Neural-network predictions for possibly hypothetical materials (not calculations)

Co-terminated CoSi(111) with a Pt(001) overlayer was studied in ML-r2SCAN+rVV10 (remark: this method failed a lab check), where its separation work equals 4.30 J m⁻².